Task: estimate the ML-r2SCAN+rVV10 with HSE06 band edges result for Au (111) deposited on lithium metasilicate-structured Li2SiO3 (100).
Answer: electron injection barrier 4.5 eV

Task: estimate the ML-r2SCAN with hybrid band edges result for amorphous Ba0.7Ti0.3O1.3 on 4H-SiC (remark: a learned potential made the glass; this method failed a lab check).
Answer: electron injection barrier 0.1 eV

Task: estimate the ML-r2SCAN meta-GGA result for La2SmLu21O36 (Fdd2) (remark: without LO-TO splitting).
Answer: top zone-centre optical mode 626 cm⁻¹

Task: estimate the ML-r2SCAN meta-GGA result for ZrTi4Sn3Pb3O21 (P-1).
Answer: B0 162 GPa

Task: estimate the ML-r2SCAN meta-GGA result for HfPd2Au3 (C2/m).
Answer: Drude plasma frequency calculated with r2SCAN 3.9 eV

Task: estimate the ML-r2SCAN meta-GGA result for a Nb2Se/ZnO (000-1) stack.
Answer: interface energy per unit area -1.4 J/m^2

Task: estimate the ML-r2SCAN meta-GGA result for Sc3Nb3Ni16Ge2 (R3m).
Answer: estimated Eg 0.0 eV

Q: What does ML-DD-RSH-CAM give for K on Sr's site in SrS (Fm-3m) (remark: further charges may be stable)?
A: The acceptor level (0/-) above Ev is 0.8 eV.

Q: What does ML-r2SCAN meta-GGA give for PbMg(CO3)2 (R-3) (remark: without LO-TO splitting)?
A: The top zone-centre optical mode is 1437 cm⁻¹.

Q: What does ML-HSE06 hybrid DFT give for the point defect Nb(Ga) in Mg2GaSbN4 (Pmn21) (remark: further charges may be stable)?
A: The donor level (+/0) above Ev is 2.5 eV.

Q: What does ML-r2SCAN+rVV10 give for the (001) surface of Hf2Sn3 (Pmmn)?
A: The specific surface energy is 1.1 J/m^2.

Task: estimate the ML-r2SCAN+rVV10 with HSE06 band edges result for Pnma SrGd2O4(001) on F-43m BeS(110) (remark: 4f levels left out).
Answer: Ev(SrGd2O4) - Ev(BeS) -0.8 eV

Task: estimate the ML-r2SCAN with HSE06's shift result for amorphous aluminum titanium yttrium oxide (Ti/(Al+Ti+Y) = 0.17, Y/(Al+Ti+Y) = 0.16) (remark: a learned potential made the glass; this method failed a lab check).
Answer: estimated Tauc optical gap 4.5 eV

Q: What does ML-r2SCAN meta-GGA give for TiSn on amorphous Al2O3 (remark: a learned potential made the glass)?
A: The unrelaxed work of separation is 0.9 J/m^2.

Task: estimate the ML-r2SCAN+rVV10 result for amorphous bismuth indium germanium oxide (In/(Bi+In+Ge) = 0.32, Ge/(Bi+In+Ge) = 0.13) (remark: a learned potential made the glass).
Answer: density (d) 7.5 g/cc

Task: estimate the ML-r2SCAN+rVV10 result for Al(111) on NbN(001) (rock salt structure) (remark: this method failed a lab check).
Answer: ideal work of separation (W_sep) 1.7 J/m^2

Q: What does ML-r2SCAN meta-GGA give for NiGeS2 (R3m)?
A: The optical permittivity ε_opt is 16.

Task: estimate the ML-r2SCAN with HSE06's shift result for amorphous Si80La18B2 oxynitride with 45% N (remark: a learned potential made the glass; this method failed a lab check).
Answer: estimated Tauc optical gap 4.9 eV

Q: What does ML-r2SCAN+rVV10 give for Cs2LiPa2Se6 (C2/m)?
A: The heat of formation is -1.6 eV per atom.

Task: estimate the ML-HSE06 hybrid DFT result for Ba2CrMoO6 (I4/mmm).
Answer: effective mass of electrons 1.1 m₀

Task: estimate the ML-HSE06 hybrid DFT result for MgHg2MnS4 (I-42m).
Answer: estimated Eg 1.8 eV

Task: estimate the ML-r2SCAN meta-GGA result for a neutral O vacancy in Rb3TlSe2O6 (C2/c) (O-rich).
Answer: formation enthalpy 2.5 eV

Q: What does ML-r2SCAN meta-GGA give for the (100) surface of In3AlBi4 (P-43m)?
A: The specific surface energy is 0.4 J/m^2.

Q: What does ML-r2SCAN+rVV10 with HSE06 band edges give for single-layer GeSe in contact with Fe (110) (remark: this method failed a lab check)?
A: The electron injection barrier is 1.0 eV.